Estimates, from a fitted model

Columns: ML-estimated refractive index n; ML-estimated highest Raman-active frequency [cm^-1]; ML-estimated volume per atom [Å³ per atom]
EuCl2(H2Se)2 1.88 1758 18.86
Ca3Fe2In3O12 2.20 692 12.04
Cr0.6Mn0.6Fe0.6Co0.6Ni0.6O3.96S0.04 2.47 696 10.25
DyBiSe2O 3.20 408 22.9
Sr2ZnP2(H2O5)2 1.66 2505 10.66
K5ZrCu2F13 1.43 609 15.21
Pr2Zr9N14 3.08 736 12.86
Na2Mg2S3O12 1.54 1289 11.60